# Predictions of a model fitted to DFT

Ti [P6/mmm], dilute Sn solute | ML-r2SCAN | heat of solution with respect to the pure elemental solute: -1.1 eV
SrGa2Se4 [Fddd] | ML-r2SCAN | mh: 0.9 mₑ
SrBeBi2 [I4/mmm, #139], (101)-oriented surface | ML-r2SCAN | WF: 3.8 eV
Cs6Gd3TaV2S4O27 [P3, #143] | ML-r2SCAN | incompressibility: 33 GPa